Estimates from a network trained on simulations for materials that may not exist

Q: What does ML-r2SCAN+U shifted to the HSE06 gap give for Ba₃F₂₄FeMg₃Ta₃ (space group P2₁/c)?
A: The direct absorption at 589 nm is 0.1 per μm.

Q: What does ML-r2SCAN shifted to the HSE06 gap give for AlCuOTe (space group Pmn2₁)?
A: The direct absorption at 589 nm is 0.8 per μm.

Q: What does ML-r2SCAN+rVV10 shifted to the HSE06 gap give for BeHgTaTe₆Tl₃ (space group P1)?
A: The direct absorption at 589 nm is 6.8 per μm.

Q: What does ML-r2SCAN shifted to the HSE06 gap give for Ca₈IP₅ (space group I4̄)?
A: The direct absorption at 589 nm is 0.0 per μm.

Q: What does ML-r2SCAN+U shifted to the HSE06 gap give for radium strontium neptunium oxide (Ra₂SrNpO₆) (space group P2₁/c)?
A: The direct absorption at 589 nm is 0.0 per μm.

Q: What does ML-r2SCAN shifted to the HSE06 gap give for ordered Ba₀.₇₅Ca₀.₂₅Sn₀.₂₅Ge₀.₇₅P₂ (space group P1̄)?
A: The direct absorption at 589 nm is 5.1 per μm.

Q: What does ML-r2SCAN shifted to the HSE06 gap give for Gd3BiTe2O10 (space group R-3)?
A: The direct absorption at 589 nm is 0.0 per μm.

Q: What does ML-r2SCAN+rVV10 shifted to the HSE06 gap give for C₉H₁₂Y₂O₆ (space group P1)?
A: The direct absorption at 589 nm is 0.0 per μm.

Task: estimate the ML-r2SCAN shifted to the HSE06 gap result for O₄S₂ScY₃ (space group P2₁/m).
Answer: direct absorption at 589 nm 0.0 per μm

Task: estimate the ML-r2SCAN+rVV10 shifted to the HSE06 gap result for O₂PaRbSe (space group P4/mmm).
Answer: direct absorption at 589 nm 0.0 per μm

Task: estimate the ML-r2SCAN shifted to the HSE06 gap result for rubidium palladium oxide (Rb₂PdO₂) (space group Immm).
Answer: direct absorption at 589 nm 0.0 per μm

Q: What does ML-r2SCAN+rVV10 shifted to the HSE06 gap give for strontium lanthanum gold telluride (SrLaAuTe₃) (space group P2₁/m)?
A: The direct absorption at 589 nm is 5.0 per μm.

Task: estimate the ML-r2SCAN+rVV10 shifted to the HSE06 gap result for potassium rubidium uranium sulfide (KRb₃US₆) (space group R3̄c).
Answer: direct absorption at 589 nm 0.1 per μm

Q: What does ML-r2SCAN shifted to the HSE06 gap give for Cs₃Li₂Mo₄O₁₆Sc (space group I4̄2d)?
A: The direct absorption at 589 nm is 0.0 per μm.

Q: What does ML-r2SCAN+rVV10 shifted to the HSE06 gap give for radium calcium zirconium sulfide (RaCaZrS₄) (space group I4mm)?
A: The direct absorption at 589 nm is 1.7 per μm.

Task: estimate the ML-r2SCAN+U shifted to the HSE06 gap result for Bi₈Co₄La₇Nb₈O₄₆Tm (space group P1̄).
Answer: direct absorption at 589 nm 0.3 per μm